The numbers that follow are not calculations or measurements: all are machine-learned estimates of what the specified method would give. Some random noise has been added.

With exchange and correlation described by ML-estimated HSE06, the pair binding energy (neutral charge states, negative if unbound) for a pair of adjacent defects in germanium comprising Ta on the Ge sublattice and Zr at a site normally held by Ge is about 1.82 eV.
Going by ML-estimated HSE06, the incremental interstitial binding energy for an extra Mn atom between lattice sites bound to a vacancy whose nearest neighbours include four Ga in Si (Fd-3m) (remark: all defects neutral) should be about 1.91 eV.
The interstitial trapping energy that ML-estimated HSE06 assigns to the complex formed when the Hf_i defect joins a single BV defect in Si (remark: all defects neutral) is 4.6 eV.
[ML-estimated HSE06] The defect binding energy (pair and separate parts all uncharged, positive means bound) for substitutional F on the Si site adjacent to one Ba atom in place of a host Si atom in silicon is 3.7 eV.
For one Cr atom in an interstitial position bound to the vacancy-dopant cluster SbV in silicon, we find the ML-estimated HSE06 capture energy (drop in energy on adding one neutral interstitial to the neutral cluster) to be 2.5 eV.
Based on ML-estimated HSE06, the pair binding energy (neutral charge states, negative if unbound) for one Na atom in an interstitial position with the Co_Si substitutional defect as its nearest neighbour in Si is estimated at 1.5 eV.
For reference, the ML-estimated HSE06 incremental interstitial binding energy for the dopant-decorated vacancy Be3V in Ge after capturing interstitial Cu (remark: all defects neutral) is 2.1 eV.
